Surrogate-model predictions

crystal & functional & remark & result \\
\hline
CrB-structured NbB(010) covered by Re(0001) & estimated r2SCAN+rVV10 & this method has passed no lab check, and failed one on pairs that react & work of interfacial separation per unit area 4.85 J/m^2 \\
Pbam Ca2SnO4(101) on P-3m1 SrZn2P2(10-11) & estimated r2SCAN+rVV10 & - & interface separation energy 1.03 J/m^2 \\
B-ended CuAl2-structured Ta$_{2}$B(001) covered by V(110) & estimated r2SCAN+rVV10 & this method has passed no lab check, and failed one on pairs that react & work of interfacial separation per unit area 5.55 J/m^2 \\
Fd-3m YIr2(111) on Fm-3m Al(111) & estimated r2SCAN+rVV10 & - & interface separation energy 3.81 J/m^2 \\
I4/mmm ZrH$_{2}$(101)/I4$_{1}$md NbAs(001) & estimated r2SCAN+rVV10 & - & interface separation energy 3.17 J/m^2 \\
Ti-ended Mn5Si3-structured Ti$_{5}$Si$_{3}$(0001) covered by Sc(0001) & estimated r2SCAN+rVV10 & this method has passed no lab check, and failed one on pairs that react & work of interfacial separation per unit area 2.85 J/m^2 \\
Fm$\bar{3}$m Pt(100)/I4/mmm Pr$_{2}$O$_{2}$Te(101) & estimated r2SCAN+rVV10 & this method failed a lab check: work of separation & interface separation energy 1.69 J/m^2 \\
Fm$\bar{3}$m K$_{2}$SiF$_{6}$(111)/Cmc2$_{1}$ Mg$_{2}$PN$_{3}$(100) & estimated r2SCAN+rVV10 & - & interface separation energy 0.43 J/m^2 \\